# Predictions of a model fitted to DFT for known or invented materials

ML-r2SCAN+rVV10 gives the (110) surface plane of orthorhombic HgCd<sub>2</sub>Te<sub>3</sub> (space group No. 36) (from the bulk band edges) a VBM depth below vacuum of 5.34 eV.
ML-r2SCAN+U predicts that the (2-21) surface plane of triclinic CuMg<sub>9</sub>O<sub>10</sub> (space group No. 2) (from the bulk band edges) has a VBM depth below vacuum of 4.31 eV.
ML-r2SCAN+rVV10 predicts that the (001) surface plane of triclinic Cr<sub>2</sub>P<sub>4</sub>S<sub>13</sub> (space group No. 2) (from the bulk band edges) has a VBM depth below vacuum of 6.21 eV.
ML-r2SCAN predicts that the (101) surface plane of tetragonal MgCdAsF (space group No. 129) (from the bulk band edges) has a VBM depth below vacuum of 4.29 eV.
ML-HSE06 predicts that the (10-1) surface of In2CoWO6 (space group C2/m) (from the bulk band edges) has a VBM depth below vacuum of 5.62 eV.
ML-r2SCAN predicts that the (110) surface of Ba3Sc2P4 (space group C2/c) (from the bulk band edges) has a VBM depth below vacuum of 3.44 eV.
ML-r2SCAN predicts that the (110) surface plane of cubic RbClO<sub>4</sub> (space group No. 216) (from the bulk band edges) has a VBM depth below vacuum of 7.93 eV.
ML-r2SCAN predicts that the (110) surface plane of tetragonal Er<sub>3</sub>Te<sub>2</sub>SeO<sub>9</sub>F<sub>3</sub> (space group No. 109) (from the bulk band edges) (remark: 4f levels left out) has a VBM depth below vacuum of 7.24 eV.
ML-HSE06 predicts that the (111) surface plane of monoclinic LiNb<sub>3</sub>O<sub>8</sub> (space group No. 15) (from the bulk band edges) has a VBM depth below vacuum of 9.16 eV.
ML-HSE06 predicts that the (100) surface plane of monoclinic Mn(NO<sub>3</sub>)<sub>2</sub> (space group No. 14) (from the bulk band edges) has a VBM depth below vacuum of 8.98 eV.
ML-r2SCAN gives the (001) surface plane of monoclinic C<sub>8</sub>H<sub>18</sub>N<sub>4</sub>O<sub>5</sub> (space group No. 5) (from the bulk band edges) a VBM depth below vacuum of 5.58 eV.
ML-r2SCAN+rVV10 predicts that the (010) surface plane of monoclinic HgZnTe<sub>2</sub> (space group No. 8) (from the bulk band edges) has a VBM depth below vacuum of 5.13 eV.
ML-HSE06 predicts that the (110) surface plane of cubic LaAl<sub>3</sub>O<sub>6</sub> (space group No. 206) (from the bulk band edges) has a VBM depth below vacuum of 6.81 eV.
ML-HSE06 predicts that the (110) surface plane of tetragonal Cd<sub>2</sub>ZrHfO<sub>6</sub> (space group No. 99) (from the bulk band edges) has a VBM depth below vacuum of 7.17 eV.
ML-r2SCAN+rVV10 gives the (100) surface plane of tetragonal BaThSb<sub>2</sub> (space group No. 141) (from the bulk band edges) a VBM depth below vacuum of 4.05 eV.
ML-r2SCAN+rVV10 gives the (001) surface plane of monoclinic CuSb<sub>2</sub>F<sub>8</sub> (space group No. 12) (from the bulk band edges) a VBM depth below vacuum of 7.19 eV.
ML-HSE06 gives the (111) surface of CaB2O4 (space group P21/c) (from the bulk band edges) a VBM depth below vacuum of 7.81 eV.
ML-HSE06 gives the (010) surface of Li5Ni3Sn2O10 (space group P-1) (from the bulk band edges) a VBM depth below vacuum of 5.78 eV.
ML-HSE06 predicts that the (100) surface plane of monoclinic CaTe<sub>3</sub>SeF<sub>8</sub> (space group No. 4) (from the bulk band edges) has a VBM depth below vacuum of 6.77 eV.
ML-HSE06 gives the (110) surface of Be10Si3O16 (space group Pmn21) (from the bulk band edges) a VBM depth below vacuum of 8.72 eV.
ML-r2SCAN gives the (111) surface of HfTiO4 (space group P-1) (from the bulk band edges) a VBM depth below vacuum of 7.57 eV.
ML-r2SCAN predicts that the (111) surface plane of cubic RaBa<sub>3</sub>O<sub>4</sub> (space group No. 221) (from the bulk band edges) has a VBM depth below vacuum of 2.47 eV.
ML-r2SCAN gives the (001) surface plane of tetragonal KIn<sub>2</sub>PTe<sub>2</sub> (space group No. 115) (from the bulk band edges) a VBM depth below vacuum of 2.44 eV.
ML-r2SCAN gives the (0001) surface plane of trigonal CaB<sub>2</sub>TeO<sub>6</sub> (space group No. 145) (from the bulk band edges) a VBM depth below vacuum of 5.81 eV.